This document contains no calculations or measurements, only machine-learned estimates of what each named method would give. Some random noise has been added.

Here the work of adhesion (energy per area to part the interface into relaxed surfaces, leaving the impurity where the energy is lower) for palladium(001) on hafnium oxide (111) (baddeleyite structure) with 5.1 atoms/nm² of Cl where the two meet (remark: not checked against measurements) is given by ML-r²SCAN as about 0.20 J m⁻².
ML-r2SCAN+rVV10 predicts the relaxed separation energy per unit area for tantalum nitride (110) (rock salt structure) covered first with 3.7e14 Cl atoms per square centimetre and then with nickel monoaluminide (110) (remark: this method has passed no lab check, and failed one on pairs that react) to be 0.3 J m⁻².
Method: ML-r2SCAN+rVV10; property: relaxed separation work; structure: the titanium nitride (001)-on-Ti-terminated titanium aluminum carbide 312 (0001) (312 MAX structure) interface carrying 10.3 B atoms per square nanometre (remark: this method has passed no lab check, and failed one on pairs that react); value: about 2.7 J m⁻².
The separation energy per unit area (after relaxation, impurity kept on the side that minimizes the energy) for the molybdenum(110)/TaN-terminated ditantalum nitride (10-11) (ε-Fe2N structure) interface with C at an areal density of 12.0 nm^-2 (remark: not checked against measurements), according to ML-r²SCAN, is 2.8 J m⁻².
Using ML-r2SCAN+rVV10, we find that the work of separation after relaxation for the indium(101)-on-vanadium nitride (001) (rock salt structure) interface carrying Al at 0.43 monolayer coverage (remark: this method has passed no lab check, and failed one on pairs that react) is 1.5 J m⁻².
The ML-r2SCAN+rVV10 number for the relaxed interfacial work of separation of tin(100)/titanium monosilicide (001) (FeB structure) with B at a coverage of 1.25 ML between film and substrate (remark: this method has passed no lab check, and failed one on pairs that react) is 1.28 J m⁻².
With exchange and correlation described by ML-r2SCAN+rVV10, the relaxed work of adhesion for the nickel(111)/PtCoO2(01-12) (delafossite structure) stack with Al at an areal density of 11.6 nm^-2 between the layers (remark: this method has passed no lab check, and failed one on pairs that react) is about 3.6 J m⁻².
For reference, the ML-r2SCAN+rVV10 interfacial work of separation (both surfaces relaxed, impurity retained by the one that binds it more strongly) for Sr-terminated strontium stannate (010) (orthorhombic perovskite structure) covered first with Mn at an areal density of 2.0 nm^-2 and then with ruthenium(0001) (remark: this method failed a lab check: a work of adhesion's change between two substrates) is about 1.6 J m⁻².
As for an interface holding 2.3e14 atoms/cm² of Mg between niobium(110) and titanium nitride (110) (rock salt structure) (remark: not checked against measurements), the relaxed adhesion energy (work per area to split the interface, minimized over which surface keeps the impurity) with ML-r²SCAN comes out at 2.9 J m⁻².
In ML-r²SCAN, the work of separation (relaxed separated slabs minus the joined interface, per unit area, with the impurity on its preferred side) associated with the indium(101)/hafnium silicate (101) (zircon structure) junction incorporating an amount of S equivalent to 1/4 ML (remark: not checked against measurements) is about 0.95 J m⁻².
With the ML-r2SCAN+rVV10 functional, the interfacial work of separation (both surfaces relaxed, impurity retained by the one that binds it more strongly) for barium(110) deposited over C at a dose of 6.3e14 cm^-2 on TaN-terminated ditantalum nitride (10-11) (ε-Fe2N structure) (remark: this method has passed no lab check, and failed one on pairs that react) works out to about 2.0 J m⁻².
Going by ML-r²SCAN, the relaxed separation energy per unit area for lithium(110) on zinc oxide (10-10) (wurtzite structure) with an amount of C equivalent to 1/4 ML between them (remark: not checked against measurements) should be 1.7 J m⁻².
ML-r2SCAN+rVV10 predicts the relaxed separation energy per unit area for CuZn(110) deposited over a sheet density of 1.1e15 S atoms per cm² on N-terminated tantalum nitride (0001) (tungsten carbide structure) (remark: this method has passed no lab check, and failed one on pairs that react) to be 0.3 J m⁻².
Using ML-r²SCAN, we find that the relaxed film-substrate work of separation for an overlayer of indium(101) on yttrium fluoride (010) (β-YF3 structure) with an amount of Cl equivalent to 1/3 ML at the buried interface (remark: not checked against measurements) is about 0.24 J m⁻².
The interfacial work of separation that ML-r²SCAN assigns to thallium(0001) in contact with molybdenum disilicide (101) (molybdenum disilicide structure) across an interface containing H at 8.5 atoms per nm² (remark: not checked against measurements) is about 0.6 J m⁻².
Method: ML-r²SCAN; property: film-substrate work of separation (including relaxation, with the impurity remaining on the surface where it is more stable); structure: indium(101) on titanium nitride (110) (rock salt structure) with O at a coverage of 1.06 ML between them (remark: not checked against measurements); value: about 1.46 J m⁻².
